% Rb2CeF6: ML-estimated polycrystalline bulk modulus = 30.5 GPa

% SbTlO2: ML-estimated polycrystalline bulk modulus = 31.1 GPa